Tm3Al2Co5Ni6Ge3 (space group Cmmm); ML-DFT-r2SCAN; reflectance (633 nm): 59.7 %
Y2Pt4Zn3Si (space group P-4m2); ML-DFT-r2SCAN; reflectance (633 nm): 62.3 %
PdAlGe2 (space group P4/mmm); ML-DFT-r2SCAN; reflectance (633 nm): 72.5 %
La4NiPt3 (space group Pmm2); ML-DFT-r2SCAN; reflectance (633 nm): 48.3 %
MnCu4Pd5 (space group P4/mmm); ML-DFT-r2SCAN; reflectance (633 nm): 62.0 %
La3CuAg2 (space group P4/mmm); ML-DFT-r2SCAN; reflectance (633 nm): 51.7 %
YNi2Pd3 (space group P6/mmm); ML-DFT-r2SCAN; reflectance (633 nm): 63.1 %
Zr3Mo (space group Pnma); ML-DFT-r2SCAN; reflectance (633 nm): 58.2 %
ordered Hf4.5Zr1.5Al2Pd (space group P-62m); ML-DFT-r2SCAN; reflectance (633 nm): 54.8 %
Pt9Ir2Sn (space group P4/mmm); ML-DFT-r2SCAN; reflectance (633 nm): 69.6 %
Sc3Ni3B4 (space group Amm2); ML-DFT-r2SCAN; reflectance (633 nm): 53.3 %
V3Pt2Ru (space group P4/mmm); ML-DFT-r2SCAN; reflectance (633 nm): 62.8 %
InNiIr2PtRh5 (space group P-4m2); ML-DFT-r2SCAN; reflectance (633 nm): 74.0 %
CeNi9Si4 (space group I4/mcm); ML-DFT-r2SCAN; reflectance (633 nm): 57.3 %
In4Ta4MoSe10 (space group Cmm2); ML-DFT-r2SCAN; reflectance (633 nm): 38.8 %
Mn3Ga2Co6N10 (space group Fm-3m); ML-DFT-r2SCAN; reflectance (633 nm): 47.2 %
Bi6BSn5 (space group C2/m); ML-r2SCAN+rVV10; reflectance (633 nm): 77.3 %
La4Nb2Cu (space group C2/m); ML-DFT-r2SCAN; reflectance (633 nm): 64.3 %
ZrPt2Au (space group I-4m2); ML-DFT-r2SCAN; reflectance (633 nm): 51.9 %
CaNiPt4 (space group Cmmm); ML-DFT-r2SCAN; reflectance (633 nm): 65.9 %
YAuSn (space group P-62m); ML-DFT-r2SCAN; reflectance (633 nm): 52.6 %
CaPdIn (space group Pnma); ML-DFT-r2SCAN; reflectance (633 nm): 60.7 %
Ba2NiAs2 (space group C2/m); ML-DFT-r2SCAN; reflectance (633 nm): 36.7 %
Zn2Au2O3 (space group C2/m); ML-DFT-r2SCAN; reflectance (633 nm): 29.5 %